Task: estimate the ML-r2SCAN with HSE06 band edges result for PtAl2 on 3C-SiC(001) (remark: this method failed a lab check).
Answer: Schottky barrier to the conduction band 0.7 eV

Q: What does ML-r2SCAN+rVV10 give for the (11-2) surface of Ni3GeS5 (P21/c)?
A: The workfunction is 5.6 eV.

Q: What does ML-r2SCAN with HSE06 band edges give for TiAl on AlGaN2(10-10) (remark: this method failed a lab check)?
A: The Schottky barrier to the conduction band is 1.5 eV.

Q: What does ML-r2SCAN+rVV10 give for orthorhombic LiAg2BS3 (Pmmn)?
A: The hole effective mass m_p* is 0.8 m0.

Q: What does ML-r2SCAN, from the Fermi surface give for triclinic Sc2Be4C5 (P-1)?
A: The direction-averaged plasma frequency is 2.9 eV.

Task: estimate the ML-r2SCAN+rVV10 result for amorphous Zn40Sn37In13W10 oxide (remark: a learned potential made the glass).
Answer: material density 6.5 g/cm3

Task: estimate the ML-r2SCAN+rVV10 result for WSe2(0001) [P6_3/mmc] covered by ZrO2(110) [Fm-3m] (remark: this method failed a lab check).
Answer: work of separation (WoS) 0.5 J m⁻²

Q: What does an ML model of the study of adsorption in HSE06+D4 (starting from r2SCAN's structures) give for tetragonal MgNi2Ga(1 0 1) (P4/mmm)?
A: The adsorption energy E_ads of CO calculated using HSE06 with the D4 dispersion correction is -2.1 eV.

Task: estimate the ML-r2SCAN+rVV10 result for monoclinic Mg14SnSe13S3 (C2/c) (T/K = 300).
Answer: isotopically pure κ_ph 2.9 W/(m K)

Task: estimate the ML-r²SCAN result for orthorhombic CsAsO3 (Cmce) (T/K = 300).
Answer: isotopically pure κ_ph 0.9 W/(m K)

Q: What does ML-r2SCAN with hybrid band edges give for an amorphous La0.8Al0.2O1.5 gate dielectric on MoSe2 monolayer (remark: a learned potential made the glass; this method failed a lab check)?
A: The conduction band offset ΔE_c (positive if lower in MoSe2) is 3.3 eV.

Q: What does ML-r2SCAN+rVV10 give for BeSe(110) [F-43m] covered by Bi2O2Te(103) [I4/mmm] (remark: this method failed a lab check)?
A: The work of separation (WoS) is 0.6 J m⁻².